Surrogate-model predictions

Compound, Case, Theory, Remark, Result
sapphire (Al2O3), complex of P incorporated on the O sublattice and Y incorporated on the Al sublattice, surrogate DFT-HSE06, shallow levels aren't counted, (+2/+3) CTL above the VBM 2.11 eV
B4 ZnO, complex of Fe incorporated on the Zn sublattice and a native O interstitial, estimated DFT-HSE06, shallow levels aren't counted, (+1/+2) CTL above the VBM 0.11 eV